In place of calculations or measurements, all entries below give a machine-learned model's estimate of what the named method would yield. Some random noise has been added.

Result for an interface between amorphous Zr0.9Al0.1O1.95 and Si(001) containing a single Ga atom replacing Si (remark: an idealized interface; a learned potential made the glass), estimated r2SCAN level, dopant segregation energy (positive if the dopant prefers the semiconductor interior to every interface site): 0.04 eV.
The short answer is that the estimated r2SCAN dopant segregation energy (best interface site relative to the semiconductor interior, negative if the interface is preferred) for a substitutional P atom at the buried interface of WGe2-covered Si(001) (remark: an idealized interface) is about -0.5 eV.
The estimated r2SCAN prediction for the energy of segregation (dopant at the optimal interface site minus dopant in the semiconductor) of the Mn interstitial at the Ge(110) face beneath a layer of V3Pd (remark: an idealized interface) is about -2.4 eV.
Within estimated r2SCAN, the dopant segregation energy for one Al atom in place of a host Si atom at the amorphous HfO2/Si(001) interface (remark: an idealized interface; a learned potential made the glass) comes to about -1.0 eV.
